Neural-network predictions for real and hypothetical materials.

When the Rh24Fe5(1-10) surface (P-1) is calculated with ML-r²SCAN, the adsorption energy of O by r2SCAN is -0.15 eV.